Calculated results with some random noise added

Within approximate HSE06, a magnesium atom occupying a silicon site in 4H-SiC is found to have a depth of the +1/0 level below the CBM of 3.16 eV. S on O's site next to Sn on Hf's site in monoclinic HfO2 was studied in approximate HSE06 (remark: a level of S_O–Sn_Hf may be missing), where its transition level below conduction band (0/-2) equals 1.61 eV. Within approximate HSE06, a C_N substitution paired with an O atom at an interstitial site in β-Si3N4 is found to have a +2/+1 transition level relative to the CBM (downward) of 5.09 eV. Mg substituting for Hf next to Sr at a Hf site in Hf0.5Zr0.5O2 in hafnia's polar orthorhombic form, with Hf and Zr in alternate (001) planes was studied in approximate HSE06 (remark: the host may rearrange around Mg_Hf–Sr_Hf(+2); the host may rearrange around Mg_Hf–Sr_Hf(+1)), where its +2/+1 thermodynamic level below the CBM equals 5.06 eV. Hafnium at an indium site next to lithium in place of one zinc atom in InGaZnO4 in P2/m (an ordered alloy) was studied in approximate HSE06, where its +1/0 transition level relative to the CBM (downward) equals 2.67 eV. Within approximate HSE06, Al at a site normally held by Si immediately neighbouring Sn substituting for Si in α-quartz SiO2 is found to have a CBM-referenced depth of ε(0/-1) of 6.21 eV. Within approximate HSE06, Zr on the La sublattice directly beside a single Y atom replacing La in hexagonal La2O3 is found to have a charge transition level (+1/-1) below the conduction band minimum of 0.13 eV. A F_O substitution paired with silicon substituting for yttrium in bixbyite Y2O3 was studied in approximate HSE06, where its distance of the -1/-2 level below the conduction band equals 0.34 eV.